Neural-network predictions for known or invented materials.

Y4SnSeS2 in P2/m | ML-r2SCAN | spectral reflectance R(λ) at 633 nm 36 %
Ca₆Hf₃Pd₃Ru₁₂Sr₂ in P3, trigonal | ML-r2SCAN | mean atomic volume 21 Å3/atom
Ta3VTc in C2/m | ML-r2SCAN | DFT+SOC formation energy -0.2 eV atom⁻¹
C₂F₂GaSSc₃ in P6₃mc, hexagonal | ML-r2SCAN | cohesive energy 5.9 eV atom⁻¹